Wherever a method is named below, the value is a machine-learned estimate of what it would give, not a calculation or measurement. Some random noise has been added.

The ML-r2SCAN+rVV10 data give the relaxed work of separation (cost per unit area of detaching the film, with the impurity on the more favourable face) for the Au(111)/YVO4(100) (zircon structure) stack with O at an areal density of 2.2 nm^-2 between the layers (remark: this method failed a lab check: a work of adhesion's change between two substrates) as 0.5 J/m^2.
Estimated overall binding energy for a cluster of one Be and two Te substituted next to a vacancy in elemental silicon-I (remark: all defects neutral) (ML-HSE): 7.5 eV.
Entry for V_C-Ta_Si in 3C-SiC (F4̄3m, No. 216): ML-HSE binding energy Eb (neutral defects, positive means attraction) = 2.2 eV.
What does ML-r2SCAN+rVV10 give for the impurity-modified work of separation of a layer of Ta(110) on a substrate of Ni2Si(100) (Co2Si structure) with a sheet density of 5.2e14 B atoms per cm² sandwiched between them (remark: this method has passed no lab check, and failed one on pairs that react)? about 5.0 J/m^2.
The E_b (neutral defects, > 0 is attractive) obtained with ML-HSE for a vacancy of As next to interstitial Co in CuAu-I ordered InGaAs2 (P-4m2, an ordered alloy) is about 1.73 eV.
Property: segregation energy per dopant atom; system: Zn at an interstitial site where Sr meets Si(111) (remark: an idealized interface); ML-r²SCAN value: -2.5 eV.
